Surrogate-model predictions

Formula; Space group; System; Theory; Remark; Result
orthorhombic N2OSi2; #36; Lu_Si–W_Si complex; ML-estimated HSE06; shallow levels aren't counted; (2+/1+) CTL above the VBM 0.21 eV
tetragonal GeO2; -; S_O–Zn_Ge complex; ML-predicted HSE06; -; binding energy for S_O (q = +4) + Zn_Ge (q = 0) -> (S_O-Zn_Ge) (q = +4) (positive if bound) 4.43 eV
m-HfO2; -; Se_O–v_O complex; estimated HSE06; -; binding energy for Se_O (q = 0) + v_O (q = 0) -> (Se_O-v_O) (q = 0) (positive if bound) 0.66 eV
4H-SiC; P63mc; Si on C's site next to Sn on C's site; ML-HSE06; -; binding energy for Si_C (q = 0) + Sn_C (q = 0) -> (Si_C-Sn_C) (q = 0) (positive if bound) -0.16 eV
α-quartz O2Si; -; Mg_Si–Cr_i complex; ML-predicted HSE06; -; binding energy for Mg_Si (q = 0) + Cr_i (q = +2) -> (Mg_Si-Cr_i) (q = +2) (positive if bound) 2.8 eV
zinc blende AsGa; -; Zn_Ga–N_i complex; ML-estimated HSE06; -; binding energy for neutral pair from neutral constituents (positive if bound) 0.94 eV
sapphire (Al2O3); -; Be_Al–v_Al complex; ML-HSE06; shallow levels aren't counted; (2-/3-) CTL above the VBM 2.18 eV
wurtzite AlN; -; Mg_Al–Nb_Al complex; ML-predicted HSE06; shallow levels aren't counted; (1+/0) CTL above the VBM 3.49 eV
MgO; Fm-3m; Ti on Mg's site next to Zr on Mg's site; ML-estimated HSE06; -; binding energy for Ti_Mg (q = +1) + Zr_Mg (q = +1) -> (Ti_Mg-Zr_Mg) (q = +2) (positive if bound) 0.1 eV
cubic CaF2; #225; Cd_Ca–K_Ca complex; ML-predicted HSE06; -; binding energy for Cd_Ca (q = +1) + K_Ca (q = +1) -> (Cd_Ca-K_Ca) (q = +2) (positive if bound) 0.3 eV
rock salt NTi; -; migration of the Ni_N–v_N pair; ML-r2SCAN; -; migration barrier 3.37 eV
zircon-type O4SiZr; -; interstitial Sb diffusion, q = 0; ML-HSE06; -; migration barrier 0.41 eV